A fitted model's guesses for materials that may not exist (not first-principles results)

Rb3KCd2Cl8 (Cm) / ML-r2SCAN+rVV10 shifted to the HSE06 gap / onset of direct absorption at 10 per μm: 5.9 eV
SrCuAlS3 (Cmcm) / ML-r2SCAN shifted to the HSE06 gap / onset of direct absorption at 10 per μm: 3.8 eV
Ca8SeSO6 (No. 187) / ML-r2SCAN+rVV10 shifted to the HSE06 gap / onset of direct absorption at 10 per μm: 4.7 eV
Ba3Sr3P2N2 (No. 68) / ML-r2SCAN+rVV10 shifted to the HSE06 gap / onset of direct absorption at 10 per μm: 2.3 eV
NiSc6Br10 (No. 2) / ML-r2SCAN+rVV10 shifted to the HSE06 gap / onset of direct absorption at 10 per μm: 1.3 eV
Sr3InN3 (No. 176) / ML-r2SCAN shifted to the HSE06 gap / onset of direct absorption at 10 per μm: 2.2 eV
Fr2WI2Br4 (No. 139) / ML-r2SCAN+U+rVV10 shifted to the HSE06 gap / onset of direct absorption at 10 per μm: 3.0 eV
Rb3Ca2NbCoCu3O12 (No. 14) / ML-r2SCAN+U shifted to the HSE06 gap / onset of direct absorption at 10 per μm: 2.5 eV
In3(PO4)2 (No. 220) / ML-r2SCAN shifted to the HSE06 gap / onset of direct absorption at 10 per μm: 4.7 eV
Ba2MgIn2As4 (No. 12) / ML-r2SCAN+rVV10 shifted to the HSE06 gap / onset of direct absorption at 10 per μm: 1.9 eV
Rb6Ta2NbAg3S12 (No. 6) / ML-r2SCAN+rVV10 shifted to the HSE06 gap / onset of direct absorption at 10 per μm: 3.1 eV
C14H14I2O2Se (No. 2) / ML-r2SCAN+rVV10 shifted to the HSE06 gap / onset of direct absorption at 10 per μm: 3.2 eV